Rough figures, taken from calculations and perturbed at random.

Note on 1L-Bi₂Se₃/1L-phosphorene (remark: unreliable, as it has next to no gap; this method failed a lab check: barrier for holes): hole barrier from the lower sheet into the upper with approximate r2SCAN+rVV10 with HSE06 band edges is 1.2 eV.
For the electron barrier from the first layer into the second for the junction between Mg₀.₅₆₂₅Hg₀.₄₃₇₅Te and InSb, pseudomorphic on InSb(110) (remark: this method failed a lab check: barrier for electrons), the approximate HSE06+SOC value is -0.43 eV.
In approximate r2SCAN, the shift of the band offsets (In0.5Ga0.5P less GaAs) associated with Al in place of Ga or In at the interface of In0.5Ga0.5P on GaAs(001) (1.56×10¹⁴ per cm²) is -0.01 eV.
The metastable transition level above valence band (+2/+1) for an In_Hf-C_O pair in monoclinic HfO₂ (remark: the host may rearrange around C_O–In_Hf(+2)), according to approximate PBE0, is 3.8 eV.
The metastable transition level above valence band (-1/-2) that approximate r2SCAN assigns to a V_Hf-F_O pair in monoclinic HfZrO₄ (Pc, #7, an ordered alloy) (remark: F_O–v_Hf can rearrange into a lower defect) is 0.7 eV.
This section concerns the junction between AlSb and In₀.₆₈₇₅Ga₀.₃₁₂₅As₀.₈₁₂₅Sb₀.₁₈₇₅, pseudomorphic on GaSb(001), whose hole barrier from the first layer into the second in approximate HSE06+SOC is 0.07 eV.
For a system consisting of Cl_i at the In₀.₅Al₀.₅P/In₀.₅Ga₀.₅P(001) heterointerface (1.55×10¹⁴ per cm²), the approximate r2SCAN energy relative to the main interface site (as an interstitial, in the interior of In0.5Ga0.5P) is 0.20 eV.
For Al on Mg's site next to a vacancy of Mg in MgO (Fm-3m), the binding energy (positive if they attract) (between neutral defects) at the approximate HSE06 level of theory is 6.0 eV.
Note that the approximate PBE0 metastable transition level above valence band (-2/-3) for Hf vacancy in HfO2 (Pca21) (remark: v_Hf can rearrange into a lower defect) is 2.58 eV.
Based on approximate HSE06, the migration barrier (in all three dimensions) for vacancy-assisted diffusion of substitutional Cl on O sites in garnet Y₃Al₅O₁₂ (3+ charge state) is estimated at 2.71 eV.
In the approximate r2SCAN description of Ge in Pd at 650 K, the segregation energy at the deepest site is about -1.1 eV.
Our approximate HSE06 estimate of the transition level above valence band (-1/-2) for a Mg_Al-Be_Al pair in w-AlN is about 1.52 eV.
The approximate HSE06 value of the metastable transition level below conduction band (0/-1) for a Hᵢ-Si_Hf pair in monoclinic HfZrO₄ (Pc, #7, an ordered alloy) is 3.5 eV.
For the conduction offset (film less substrate) for I-42m Cu2CdGeSe4(001) on P-4m2 InGaP2(001) [zincblende (100)], the approximate r2SCAN+rVV10 with HSE06 band edges value is about -1.41 eV.
Result for vacancy-assisted diffusion of substitutional P on Si sites in 3C-SiC (1+ charge state) (remark: In r2SCAN the search met a form with two or more host atoms on other elements' sites, 3.4 eV under the path's top; The program warned of excitonic_instability at the lowest form or on the highest hop, so an electronic state may not be the lowest; At the highest saddle the closed shell isn't the lowest electronic state; If the spin changes on the way, to 2 unpaired electrons, the barrier in r2SCAN could be as low as 5.68 eV; If the spin changes on the way, to 2 unpaired electrons, the barrier in HSE06 could be as low as 6.40 eV), approximate r2SCAN level, top of the highest hop in which the guest moves: 6.68 eV.
Question: For the ZrIr₃/In₂AsP(110) metal-semiconductor junction (remark: this method failed its lab check), what is the electron barrier in approximate r2SCAN with HSE06 band edges? Answer: about 0.21 eV.
